Calculated results with some random noise added

When N on O's site next to Sr on Hf's site in HfO2 (Pca21) is calculated with approximate DFT-HSE06, the binding energy for (N<sub>O</sub>–Sr<sub>Hf</sub>)<sup>+1</sup> from N<sub>O</sub><sup>+3</sup> + Sr<sub>Hf</sub><sup>-2</sup> (positive = bound) is 1.98 eV.

When a pair made of a substitutional Al impurity and a substitutional Te impurity in silicon (Si) is calculated with approximate DFT-HSE06, the binding energy for neutral pair from neutral constituents (positive = bound) is 1.69 eV.